Estimates, from a fitted model

For each compound: ML-estimated volume per atom [Å³]; ML-estimated thermal conductivity [W/(m K)]
Pr2S2Te, 28 1.9
F6FeH8LiN2, 8.4 1.8
Br3CuH4P, 17.3 1.1
Cl4H4PTl (I41/a, #88), 21 0.62
Ca0.11Mg0.89S, 18.3 3.9
CsAlH4 (cesium tetrahydroaluminate), 19.8 2.2
NaLu0.03Bi0.97I4O12, 15.5 0.9
Ti0.9O0.1Al2, 15.5 28
K3LuO8Sb2, 15.9 2.2
BiCdClSe2, 26 0.62
CsY2Na3S5, 26 1.4
Ba2O6PTb, 14.3 2.6
HO2Y, 11.1 4.9
SiRb6C2NaCl3O, 29 0.51
Au2BrP2, 22 1.5
Ga3AgP2O2, 16.4 2.7